# Estimates from a network trained on simulations for possibly hypothetical materials

We ran ML-r²SCAN+U and HSE06 on Mn3SnP8O22 (space group P-4) and found that its electronic dielectric constant is 2.65. When La2O9Y4 (space group Pbam, #55) is calculated with ML-HSE06, the electronic dielectric constant is 3.70. We ran ML-HSE06 on VC6H8O4·2H2O (space group P-1, #2) and found that its electronic dielectric constant is 2.56. We ran ML-r2SCAN on MgN5O2P3Ra (space group P2_1/c, #14) and found that its electronic dielectric constant is 3.64. When Tl2Mg3PdO8 (space group R-3m) is calculated with ML-r2SCAN, the electronic contribution to the dielectric constant from r2SCAN is 5.28. When B2F3H3 (space group P1, #1) is calculated with ML-r2SCAN, the electronic contribution to the dielectric constant from r2SCAN is 1.99. We ran ML-r2SCAN on O4PtZr (space group P2_12_12, #18) and found that its electronic contribution to the dielectric constant from r2SCAN is 7.16. When GaH4K (space group Pnma, #62) is calculated with ML-HSE06, the electronic dielectric constant is 2.61. We ran ML-r2SCAN on Al2Mg3O18Si6 (space group Cccm, #66) and found that its electronic dielectric constant is 2.31. When Al4B4O14SnSr (space group P-1, #2) is calculated with ML-r2SCAN, the electronic dielectric constant is 2.61. When Ir2PtSb3TaY2 (space group I-4m2, #119) is calculated with ML-r2SCAN, the electronic dielectric constant is 15.9. When CaO5Th2 (space group Cmcm, #63) is calculated with ML-HSE06, the electronic dielectric constant is 3.44. We ran ML-HSE06 on Sc2SCl2O (space group P4/nmm) and found that its electronic dielectric constant is 4.79. We ran ML-r2SCAN on K2Li2S4Th (space group C2/m, #12) and found that its electronic contribution to the dielectric constant from r2SCAN is 4.09. We ran ML-HSE06 on CaLa2SnO6 (space group P21/c) and found that its electronic dielectric constant is 3.93. When Ba4Sn3O10 (space group I4/mmm) is calculated with ML-HSE06, the electronic dielectric constant is 3.96.